Estimated by a model fitted to DFT

Compound & Theory & Remark & Work of separation per unit area [J/m2] \\
\hline
CoSn₂(110) on CaI₂(0001) & surrogate r2SCAN+rVV10 & this method failed a lab check: work of separation & 0.26 \\
V₆Si₅(110) on BiTaO₄(010) & surrogate r2SCAN+rVV10 & this method failed a lab check: work of separation & 0.69 \\